{"formula": "FeCo2(001) slab", "sg": "Cmcm", "xc": "ML-DFT-r2SCAN", "vacuum work function [eV]": 4.9}
{"formula": "LaCo4B", "sg": "P6/mmm", "case": "(10-11) surface", "xc": "ML-DFT-r2SCAN", "vacuum work function [eV]": 3.3}